Machine-learning estimates, not calculations

surrogate HSE06 predicts that the Hf-Hf pair (Hf(Ga)–Hf(Ga)) in gallium nitride has an E_bind (positive if bound) for (Hf(Ga)-Hf(Ga))¹⁺ from Hf(Ga)¹⁺ + Hf(Ga)¹⁺ + e⁻ of -0.17 eV.
estimated HSE06 gives the I-vacancy pair (I(O)–V(O)) in ordered Hf0.5Zr0.5O2 (space group Pc) (ordered mixed crystal) an E_bind (positive if bound) for neutral pair from neutral constituents of 1.05 eV.
surrogate HSE06 gives the Li-H pair (Li(Si)–H(i)) in alpha-quartz silica an E_bind (positive if bound) for (Li(Si)-H(i))¹⁺ from Li(Si)⁰ + H(i)¹⁺ of 2.18 eV.
ML-predicted HSE06 gives the F-S pair (F(O)–S(O)) in cubic yttrium oxide (space group Ia-3) an E_bind (positive if bound) for (F(O)-S(O))¹⁻ from F(O)¹⁻ + S(O)⁰ of 0.37 eV.
estimated HSE06 gives the Ni-W pair (Ni(Hf)–W(Hf)) in hafnium oxide (space group Pca21) an E_bind (positive if bound) for (Ni(Hf)-W(Hf))¹⁻ from Ni(Hf)²⁻ + W(Hf)¹⁺ of 0.59 eV.
surrogate HSE06 gives the Mo-K pair (Mo(Ga)–K(i)) in beta-gallium oxide (space group C2/m) an E_bind (positive if bound) for (Mo(Ga)-K(i))¹⁺ from Mo(Ga)⁰ + K(i)¹⁺ of 0.11 eV.
estimated HSE06 gives B on Si's site next to Mg on Si's site in 4H-SiC (space group P63mc) an E_bind (positive if bound) for EF at the VBM of 0.71 eV.
surrogate HSE06 predicts that the Cl-N pair (Cl(S)–N(i)) in 2H-molybdenum disulfide (space group P63/mmc) has an E_bind (positive if bound) for (Cl(S)-N(i))²⁺ from Cl(S)¹⁺ + N(i)¹⁺ of -0.24 eV.
surrogate HSE06 gives the Mn-Ti pair (Mn(Ge)–Ti(Ge)) in argutite (germanium dioxide) an E_bind (positive if bound) for EF at midgap of 0.14 eV.
estimated HSE06 gives the C-Sn pair (C(N)–Sn(B)) in h-boron nitride (space group P63/mmc) an E_bind (positive if bound) for neutral pair from neutral constituents of 3.49 eV.
ML-estimated HSE06 predicts that the F-Ta pair (F(O)–Ta(Al)) in theta-alumina (space group C2/m) has an E_bind (positive if bound) for neutral pair from neutral constituents of 1.37 eV.
ML-HSE06 gives interstitial Cu next to interstitial vanadium (V, which isn't a vacancy) in diamond cubic Si (space group Fd-3m) an E_bind (positive if bound) for (Cu(i)-vanadium(i))¹⁺ from Cu(i)¹⁺ + vanadium(i)⁰ of 0.59 eV.
surrogate HSE06 gives the Ta-vacancy pair (Ta(In)–V(In)) in indium phosphide an E_bind (positive if bound) for EF at midgap of 1.62 eV.